Rough figures, taken from calculations and perturbed at random

- 3C-carborundum (F-43m), vacancy-assisted diffusion of substitutional B on Si sites, neutral charge state, unpaired electrons: 1: approximate r2SCAN 3D migration barrier 6.98 eV